Machine-learning estimates, not calculations

[ML-HSE06] sapphire (Al2O3), extra, interstitial Ni atom beside Zn in place of one Al atom: pair binding energy at total charge +1 = 1.28 eV
[ML-estimated HSE06] HfZrO4 in Pc, Sc on the Hf site next to W substituting for Hf, an ordered alloy (remark: shallow levels aren't counted): transition level below conduction band (-1/-2) = 0.73 eV
[estimated HSE06] polar orthorhombic HfO2, complex of Y at a site normally held by Hf and a single Ag atom replacing Hf at nearest-neighbour separation (remark: shallow levels aren't counted): -3/-4 level relative to the VBM = 2.07 eV
[estimated r2SCAN] ZnS in F-43m, interstitial Hf atoms, q = +3, zinc-blende: rate-limiting migration barrier = 1.4 eV